Crystal & Space group & System & Method & Remark & Result \\
\hline
C9H11O3N & P1 & C vacancy, in the growth that favours it most & ML-r2SCAN with HSE06 band edges & further charges may be stable & formation energy with Fermi level in mid gap 0.6 eV \\
Ge8Se7S & P-1 & S on Se's site, in the growth that favours it most & ML-r2SCAN+rVV10 with HSE06 band edges & further charges may be stable & formation energy with Fermi level in mid gap 0.0 eV \\
ZnAl2TiN4 & Pc & Mo on Ti's site & an ML model of the study of a defect (r2SCAN, against HSE06's band edges) & further charges may be stable & defect's formation energy in mid-gap, under the growth that favours it 0.8 eV \\
tetragonal PbLa10S16 & P-4 & lanthanum vacancy, at the allowed chemical potentials that minimize its formation energy & ML-r2SCAN+rVV10 with HSE06 band edges & further charges may be stable & formation energy with Fermi level in mid gap 1.3 eV \\